Estimates from a network trained on simulations for known or invented materials (not first-principles results)

| compound | theory | remark | result |
|---|---|---|---|
| Ni3Pt gate on a-SiO2 | ML-r²SCAN | a learned potential made the glass | unrelaxed work of separation 0.75 J/m² |
| PtCoO2 deposited on Ge(100) | ML-r²SCAN | - | interface energy -1.77 J/m² |